Surrogate-model predictions

Crystal & Method & Remark & Interfacial work of separation [J/m^2] \\
\hline
Ta$_{3}$Al$_{2}$C(100)/HfSi(210) & ML-estimated r²SCAN+rVV10 & - & 3.31 \\
Pd$_{4}$Se(100)/ScSe(100) & ML-estimated r²SCAN+rVV10 & - & 2.77 \\
MoSi$_{2}$(001)/Rh(100) & ML-estimated r²SCAN+rVV10 & - & 5.4 \\
FePt(001)/KMgF$_{3}$(110) & ML-estimated r²SCAN+rVV10 & this method failed a lab check: work of separation & 0.68 \\
Nb(110)/Mo$_{5}$Si$_{3}$(101) (W5Si3 structure) interface & ML-estimated r²SCAN+rVV10 & this method has passed no lab check, and failed one on pairs that react & 4.46 \\
AlN(0001)A/RbHoO$_{2}$(0001) & ML-estimated r²SCAN+rVV10 & - & 0.53 \\
Pm-3m NbO(100) on Fm-3m ErAs(100) & ML-estimated r²SCAN+rVV10 & - & 2.74 \\
VN(100)/Nb$_{2}$C(100) & ML-estimated r²SCAN+rVV10 & - & 2.86 \\
Ir(001) on W2C(111) (ζ-Fe2N structure) & ML-estimated r²SCAN+rVV10 & this method has passed no lab check, and failed one on pairs that react & 4.82 \\
Pd(111)/YVO$_{4}$(100) (zircon structure) interface & ML-estimated r²SCAN+rVV10 & this method failed a lab check: a work of adhesion's change between two substrates & 0.93 \\
BaPd(010)/RuSb$_{2}$(110) & ML-estimated r²SCAN+rVV10 & this method failed a lab check: work of separation & 1.53 \\
C2/c Pd5B2(100) on I4/mmm VNi3(112) & ML-estimated r²SCAN+rVV10 & - & 3.76 \\